Machine-learning estimates, not calculations

With ML-predicted HSE06, we obtain for Ta on Zr's site next to Zn on Zr's site in monoclinic ZrO2 (P21/c) (remark: shallow levels aren't counted) a -1/-2 level, VBM-referenced of 4.99 eV.

With ML-predicted HSE06 hybrid DFT, we obtain for a complex of the O self-interstitial and an interstitial vanadium atom in ferroelectric orthorhombic hafnium(IV) oxide (remark: shallow levels aren't counted) a trap depth Ec − Et (3+/+) of 4.45 eV.

Calculations on the -5 state of Li_Al–V_Al pair in Al2O3 (R-3c) (corundum) with ML-predicted HSE06 yield a hopping barrier for long-range diffusion of 2.16 eV.

With surrogate HSE06, we obtain for Mg on the In sublattice immediately neighbouring one Sr atom in place of a host In atom in crystalline InGaZnO4, with Ga and Zn ordered in rows (remark: shallow levels aren't counted) a CBM-referenced depth of ε(0/-1) of 2.3 eV.

Calculations on a single Fe interstitial with one Co atom in place of a host Si atom as its nearest neighbour in zinc-blende SiC with ML-estimated HSE06 yield an energy lowering upon pairing, Co_Si(+1) + Fe_i(+1) → Co_Si–Fe_i(+2) of 0.89 eV.

With estimated HSE06, we obtain for a nearest-neighbor pair of a Co interstitial and a Se_Si substitution in silicon an energy gain upon Se_Si(+1) + Co_i(+1) → Se_Si–Co_i(+2) of -0.22 eV.